| Crystal | Symmetry | Method | Energy of zero-point lattice vibrations [meV/atom] |
|---|---|---|---|
| LaRhAl4 | Cmcm | ML-r²SCAN | 38 |
| CsCl-type HfRh | - | ML-r²SCAN | 18 |
| Dy2Ru2O7 | Fd-3m | ML-r²SCAN | 65 |
| Mn2O3F | Cmcm | ML-r2SCAN+U | 72 |
| Na6O(PO4)I | F-43m | ML-r²SCAN | 59 |
| AgCo2F12 | P-1 | ML-r2SCAN+rVV10 | 55 |
| SrBr2 | P-3m1 | ML-r2SCAN+rVV10 | 19 |
| Mg6Ni16As7 | Fm-3m | ML-r²SCAN | 34 |
| RbDyO2 | R-3m | ML-r²SCAN | 44 |
| Y6Ru5Rh | Cmmm | ML-r²SCAN | 26 |
| cubic SnP2O7 | Pa-3 | ML-r²SCAN | 97 |
| MnAg4SeS2 | P21/c | ML-r2SCAN+rVV10 | 24 |
| Ca2B2O2S3 | C2/m | ML-r²SCAN | 76 |
| SrGaGeF | P4/nmm | ML-r²SCAN | 30 |
| LiInGa4Te8 | C2 | ML-r2SCAN+rVV10 | 25 |
| K2PdSi5S12 | I4/mcm | ML-r²SCAN | 50 |
| Ni3SrO4 | Cmmm | ML-r²SCAN | 57 |
| AuRuTeO6 | P-31c | ML-r²SCAN | 66 |
| Mg2GaAsWSe7 | P-1 | ML-r²SCAN | 29 |
| Sc2S3 | R3m | ML-r2SCAN+rVV10 | 42 |
| Y2CaTe4 | Fd-3m | ML-r2SCAN+rVV10 | 21 |
| ordered CaTe0.2Se0.8 | Immm | ML-r2SCAN+rVV10 | 27 |
| NiMn2Se2O10 | P-1 | ML-r2SCAN+U | 75 |
| SrZrV2O8 | I-4m2 | ML-r²SCAN | 72 |